# Values estimated by a neural network for known or invented materials (not simulated directly)

[ML-hybrid DFT (HSE06)] Ba₂SrCaIn₂Te₇ (P-1, #2): estimated VBM–CBM gap = 2.0 eV
[ML-hybrid DFT (HSE06)] YPd₂Al₂ (Pbcm, #57): estimated VBM–CBM gap = 0.0 eV
[ML-hybrid DFT (HSE06)] Ge2ZnGa2O6 (C2/m): estimated VBM–CBM gap = 3.0 eV
[ML-hybrid DFT (HSE06)] CaSnN2 (R3): estimated VBM–CBM gap = 2.4 eV
[ML-hybrid DFT (HSE06)] Sc₄Ga₆Fe₅Se₂₀ (Pnma, #62): estimated VBM–CBM gap = 1.8 eV
[ML-hybrid DFT (HSE06)] Rb₂O₃ (Fdd2, #43): estimated VBM–CBM gap = 1.8 eV
[ML-hybrid DFT (HSE06)] I₃MnBr₇ (C2/c, #15): estimated VBM–CBM gap = 0.9 eV
[ML-hybrid DFT (HSE06)] PbSrTiO4 (I4mm): estimated VBM–CBM gap = 2.8 eV
[ML-HSE06+D3] Bi₂SiTe₄ (R-3m, #166): estimated VBM–CBM gap = 0.7 eV
[ML-hybrid DFT (HSE06)] MgCu2Sn2 (Pmmn): estimated VBM–CBM gap = 0.0 eV
[ML-hybrid DFT (HSE06)] Fr3CuF6 (C2/m): estimated VBM–CBM gap = 4.0 eV
[ML-hybrid DFT (HSE06)] PdAlS₂ (I-42d, #122): estimated VBM–CBM gap = 0.0 eV